# Machine-learning estimates for possibly hypothetical materials (not simulated directly)

At the ML-hybrid DFT (HSE06) level, Ag3PtLa3O8 in R-3m, #166 shows a predicted energy gap of 3.03 eV.
At the ML-DFT (r2SCAN) level, the La2PrTi12Tl5C10 (001) surface in Pmmm, #47 shows a surface energy σ of 0.48 J/m².
At the ML-r2SCAN with HSE06 band edges level, MoNi3 on GaAs(001) (remark: this method failed a lab check) shows a Schottky barrier height for electrons of 0.72 eV.
At the ML-DFT (r2SCAN) level, the MgCu4Au4 (301) surface in I4/mmm, #139 shows a workfunction of 4.69 eV.
At the ML-DFT (r2SCAN) level, the crystalline Ba3MoN4/HfO2 interface (remark: a learned potential made the glass; this method failed a lab check) shows an eWF of 3.53 eV.
According to ML-r2SCAN with hybrid band edges, Pr2Zr2O7/GaN (remark: a learned potential made the glass; this method failed a lab check; 4f levels left out) has a CBO (insulator minus the semiconductor) of 1.57 eV.
According to ML-DFT (r2SCAN), Cr4Sb3N in R-3m has an electrical resistivity at 300 K of 66 micro-ohm cm.
According to ML-DFT (r2SCAN), the dilute limit of Mo doping in elemental tin in I41/amd, #141 has a solution enthalpy referenced to the pure solute element of 2.18 eV.
According to ML-r2SCAN+rVV10, Bi(0001) on Bi2O3(−101) (bismite structure) (remark: this method failed a lab check) has an interfacial cleavage energy of 0.31 J/m².
According to ML-DFT (r2SCAN), Dy2PdGeO6 in P21/c, #14 has a bulk elastic modulus of 185 GPa.
At the ML-r2SCAN+rVV10 level, the Ir(111)/V2C(110) interface (remark: this method failed a lab check) shows an interfacial cleavage energy of 5.04 J/m².
At the ML-r2SCAN+rVV10 with HSE06 band edges level, Fm-3m AgBr(100) on P-43m Cu3TaSe4(100) shows a VBO (film − the substrate) of 0.00 eV.
According to ML-DFT (r2SCAN), LiTeO2(BO3) in P2, #3 has a hole effective mass of 5.2 mₑ.
At the ML-r2SCAN+rVV10 level, the tetragonal TiAl(101)/orthorhombic CaBr2(010) interface (remark: this method failed a lab check) shows a work of separation (WoS) of 0.55 J/m².
According to ML-r2SCAN+rVV10 with HSE06 band edges, cubic PtSn2(111)/cubic LiBr(100) (remark: this method failed a lab check) has a Schottky barrier height for electrons of 3.19 eV.
According to ML-DFT (r2SCAN), SrZnF4 in I41/a has an optical dielectric constant calculated with r2SCAN of 2.22.
According to ML-r2SCAN+rVV10, a two-layer InTe slab (remark: this method failed a lab check) has a reversible work of separation per unit interface area of 0.229 J/m².
According to ML-DFT (r2SCAN), AgCdF3 in R-3, #148 has an electron band mass of 0.42 mₑ.
At the ML-DFT (r2SCAN) level, SiYAlON glass (19.9 at.% Si, 16.6 at.% Y, 4.1 at.% Al, 36.9 at.% O and 22.6 at.% N) (remark: a learned potential made the glass) shows a formation energy per atom of -2.56 eV per atom.
At the ML-r2SCAN+rVV10 level, CsRb3Sn4I12 in R3 shows an electron band mass of 0.34 mₑ.
At the ML-r2SCAN+rVV10 level, KBaSr2La2Bi4 in Cc, #9 shows an average linear thermal expansion coefficient at 300 K of 15.5 ppm/K.
At the ML-DFT (r2SCAN) level, PdGa5 on Cd2SeTe(001) shows an interface energy per unit area of 0.32 J/m².
At the ML-DFT (r2SCAN) level, the crystalline Nb3Ta/ZrO2 interface, interfacial oxygen 2 nm⁻² (remark: a learned potential made the glass) shows a work of separation with slabs frozen at the interface geometry of 3.36 J/m².
According to ML-DFT (r2SCAN), the Ca3Pt2Ge2 (111) surface in Pbcm, #57 has a workfunction of 2.86 eV.